Rough figures, taken from calculations and perturbed at random.

With approximate HSE06 + SOC, the electron barrier from the first layer into the second for In0.875Ga0.125P/InP on InP(110) is 0.08 eV.
Based on approximate PBE0, the transition level above valence band (+5/+4) for the N-H pair (N$_{\mathrm{O}}$–H$_{\mathrm{i}}$) in C-type yttria (remark: the host may rearrange around N_O–H_i(+5); N_O–H_i(+5) may not be converged) is estimated at 1.83 eV.
Turning to the Pd (110)–1L h-BN interface, the approximate r2SCAN+rVV10 unrelaxed work of separation amounts to about 1.1 J/m².
We report the approximate HSE06 hybrid DFT binding energy (positive if they attract) (between neutral defects) for In on Zn's site next to a vacancy of Zn in zinc-blende ZnSe (F-43m) as 2.8 eV.
The approximate r2SCAN meta-GGA value of the migration barrier (within the (0 0 1) plane) for O interstitial migration in aluminum nitride (q = -2) is 1.51 eV.
Q: What is the approximate r2SCAN meta-GGA segregation energy (from the interior of InP) for substitutional Cd on the Ga or In site at the In$_{0.5}$Ga$_{0.5}$As/InP(001) heterointerface (areal density 0.72 × 10¹⁴ cm⁻²)? A: -0.25 eV.
As for P-3m1 La2O2S(0001) on Ia-3 Y2O3(110), the conduction offset (film less substrate) with approximate r2SCAN+rVV10 with HSE06 band edges comes out at -0.85 eV.
For R-3c Ga2O3(0001) on C2/m In2Ge2O7(010), approximate r2SCAN+rVV10 with HSE06 band edges gives the conduction offset (film less substrate) as about 1.19 eV.
